## Ta4ZnSiMo2 (P63/mmc)
ML-DFT (r2SCAN) results
E-modulus: 249 GPa

## Pt3TaMg2 (P4/mmm, #123)
ML-DFT (r2SCAN) results
E-modulus: 205 GPa

## BaNa2SrY2S6O24 (Pnma)
ML-DFT (r2SCAN) results
E-modulus: 69 GPa

## Ta16FeCo7O48 (C2/m, #12)
ML-r2SCAN+U results
E-modulus: 220 GPa